Surrogate-model predictions

I-42d MgGeAs2(100) on R-3m NaRhO2(0001) | surrogate r2SCAN+rVV10 | work of separation 1.2 J/m²
rock-salt LaBi(100) grown on cubic RhSi(111) | surrogate r2SCAN+rVV10 | work of separation 2.12 J/m²
β-Mo2N(101) grown on anti-ThCr2Si2-type La2BiO2(101) | surrogate r2SCAN+rVV10 | work of separation 2.58 J/m²
body-centered tetragonal In(001) grown on orthorhombic NiSi(001) | surrogate r2SCAN+rVV10 | work of separation 1.87 J/m²
tetragonal TiAl3(001) grown on monoclinic Hf2Te(001) | surrogate r2SCAN+rVV10 | work of separation 2.06 J/m²
orthorhombic V3B4(001) grown on rhombohedral Ti5Al2C3(0001) | surrogate r2SCAN+rVV10 | work of separation 4.31 J/m²
cubic ZrC(100) grown on cubic Ir3Ge7(100) | surrogate r2SCAN+rVV10 | work of separation 2.22 J/m²
I41/amd BaCu2O2(100) on Fm-3m Rb2Se(111) | surrogate r2SCAN+rVV10 | work of separation 0.64 J/m²
Pnma SrNbO3(010) on Fm-3m NiO(100) | surrogate r2SCAN+rVV10 (remark: this method failed a lab check: work of separation) | work of separation 2.42 J/m²
Pm-3m PaIr3(111) on Fm-3m Cu(111) | surrogate r2SCAN+rVV10 | work of separation 3.62 J/m²
hexagonal MnBi(10-10) grown on half-Heusler NbFeSb(110) | surrogate r2SCAN+rVV10 (remark: this method failed a lab check: work of separation) | work of separation 2.24 J/m²
rock-salt PaN(111) grown on trigonal Ag2F(01-11) | surrogate r2SCAN+rVV10 | work of separation 3.61 J/m²